Properties predicted by machine learning (not calculations)

silicon aluminum phosphorus oxide glass (Si0.51Al0.41P0.08O1.835) by ML-r2SCAN with HSE06's shift (remark: a learned potential made the glass; this method failed a lab check) → estimated optical gap E_opt from Tauc extrapolation 6.6 eV
amorphous Al44Ta35Si16Sc5 oxide by ML-r2SCAN with HSE06's shift (remark: a learned potential made the glass; this method failed a lab check) → estimated optical gap E_opt from Tauc extrapolation 5.0 eV